Estimated by a model fitted to DFT

At the ML-predicted HSE06 level, Fe on Ga's site next to interstitial Ga in wurtzite GaN (remark: shallow levels aren't counted) shows a (+3/+2) level measured from the valence band maximum of 0.6 eV.
According to surrogate HSE06, Lu occupying one Hf site and a single W atom replacing Hf side by side in polar orthorhombic HfO2 (remark: shallow levels aren't counted) has a thermodynamic charge transition level (0/-1) from the valence band of 3.67 eV.
According to ML-predicted HSE06, Al on Ge's site next to Zn on Ge's site in quartz-type GeO2 (remark: shallow levels aren't counted) has a -1/-2 ionization level above the VBM of 2.81 eV.
According to estimated HSE06, the Ga monovacancy and Cu occupying one Ga site side by side in β-Ga2O3 (remark: shallow levels aren't counted) has a transition level above valence band (0/-1) of 1.65 eV.
At the ML-predicted HSE06 level, the Be_Si-Sn_Si complex in 3C-SiC (remark: shallow levels aren't counted) shows a 0/-1 thermodynamic level (from VBM) of 0.48 eV.
According to ML-predicted HSE06, Ca on La's site next to N on O's site in rhombohedral perovskite LaAlO3 (remark: shallow levels aren't counted) has a ε(-1/-2) above the valence band maximum of 2.21 eV.
According to estimated HSE06, the Ag_Si-Y_Si complex in β-Si3N4 (remark: shallow levels aren't counted) has a thermodynamic +1/0 level above the valence band of 0.34 eV.
According to estimated HSE06, the Cr_i-O_i complex in C (space group Fd-3m) (remark: shallow levels aren't counted) has a +2/+1 ionization level above the VBM of 1.51 eV.
At the ML-estimated HSE06 level, the nearest-neighbour configuration of N substituting for O and Re on the Si sublattice in alpha-quartz SiO2 (space group P3221) (remark: shallow levels aren't counted) shows a location of ε(+1/0) above the valence band edge of 3.35 eV.
At the ML-HSE06 level, the Sn_Mo-Ta_Mo pair in 2H-MoS2 (space group P63/mmc) (remark: shallow levels aren't counted) shows a thermodynamic charge transition level (-2/-3) from the valence band of 1.11 eV.
At the ML-HSE06 level, interstitial Cr next to interstitial N in wurtzite AlN (space group P63mc) (remark: shallow levels aren't counted) shows a -2/-3 level, VBM-referenced of 5.33 eV.
According to ML-estimated HSE06, the As_In-Ti_In complex in zinc-blende InP (remark: shallow levels aren't counted) has a ε(+2/+1) − E_V of 0.53 eV.
At the ML-estimated HSE06 level, the Li_i defect immediately neighbouring the Y_Zr substitutional defect in Hf0.5Zr0.5O2 in hafnia's polar orthorhombic form, with Hf and Zr in alternate (001) planes (remark: shallow levels aren't counted) shows a 0/-2 charge-state transition energy above the VBM of 5.33 eV.
At the surrogate HSE06 level, F on the P sublattice immediately neighbouring Y substituting for Ga in zinc-blende GaP (remark: shallow levels aren't counted) shows a 0/-2 level relative to the VBM of 1.9 eV.
At the ML-HSE06 level, an interstitial F atom immediately neighbouring the Pd-on-Si substitution in Si-I (remark: shallow levels aren't counted) shows a position of the 0/-1 level above the VBM of 0.87 eV.
At the ML-predicted HSE06 level, the Ga_Y-V_Y pair in bixbyite Y2O3 (remark: shallow levels aren't counted) shows a thermodynamic 0/-1 level above the valence band of 1.92 eV.
At the estimated HSE06 level, a complex of the O monovacancy and an interstitial C atom at nearest-neighbour separation in c-In2O3 (remark: shallow levels aren't counted) shows a ε(+4/+2) − E_V of 1.46 eV.
According to surrogate HSE06, a complex of Ga at an Al site and substitutional Sr on the Al sublattice in theta-Al2O3 (remark: shallow levels aren't counted) has a +1/0 thermodynamic level (from VBM) of 0.69 eV.
At the ML-predicted HSE06 level, the B_Be-Ca_Be pair in wurtzite BeO (space group P63mc) (remark: shallow levels aren't counted) shows a +1/-1 level, VBM-referenced of 7.21 eV.
At the surrogate HSE06 level, a complex of one P atom in place of a host As atom and a single As vacancy at nearest-neighbour separation in zinc-blende AlAs (remark: shallow levels aren't counted) shows a transition level above valence band (+1/-1) of 1.28 eV.
At the surrogate HSE06 level, the C_B-Na_i complex in BN (space group F-43m) (remark: shallow levels aren't counted) shows a -1/-2 thermodynamic level (from VBM) of 5.77 eV.
According to surrogate HSE06, Mg on Zn's site next to interstitial Cu in zinc-blende ZnS (remark: shallow levels aren't counted) has a ε(+2/+1) above the valence band maximum of 0.32 eV.
According to ML-predicted HSE06, O on N's site next to Zn on Si's site in Si2N2O (space group Cmc21) (remark: shallow levels aren't counted) has a thermodynamic charge transition level (+1/0) from the valence band of 0.2 eV.
According to ML-HSE06, a complex of tin replacing a zinc atom and an indium vacancy in InGaZnO4 (space group P2/m) (an ordered alloy) (remark: shallow levels aren't counted) has a (0/-1) level measured from the valence band maximum of 1.03 eV.
At the estimated HSE06 level, the nearest-neighbour configuration of a single H interstitial and Cl at an interstitial site in anatase TiO2 (remark: shallow levels aren't counted) shows a +1/0 level relative to the VBM of 3.1 eV.
At the surrogate HSE06 level, substitutional Sb on the Zr site paired with F on the O sublattice at nearest-neighbour distance in zircon, ZrSiO4 (remark: shallow levels aren't counted) shows a thermodynamic 0/-2 level above the valence band of 5.65 eV.
At the estimated HSE06 level, a complex of Be occupying one Sc site and a single Ga atom replacing O at nearest-neighbour separation in cubic Sc2O3 (remark: shallow levels aren't counted) shows a E(-2/-3) − E_VBM of 5.16 eV.
According to ML-estimated HSE06, a nearest-neighbor pair of Fe at a Ga site and a C_As substitution in zinc-blende GaAs (remark: shallow levels aren't counted) has a location of ε(0/-1) above the valence band edge of 0.04 eV.
According to ML-estimated HSE06, Te substituting for O beside a C atom occupying a Zn site in wurtzite ZnO (remark: shallow levels aren't counted) has a +2/0 level, VBM-referenced of 2.16 eV.
At the ML-predicted HSE06 level, the nearest-neighbour pair of the F-on-O substitution and the Na_Zr substitutional defect in monoclinic ZrO2 (remark: shallow levels aren't counted) shows a transition level above valence band (+2/0) of 0.48 eV.
At the ML-estimated HSE06 level, the 1NN complex of P substituting for Se with As at a site normally held by W in 2H-WSe2 (remark: shallow levels aren't counted) shows an energy of the 0/-1 transition above the valence band top of 0.76 eV.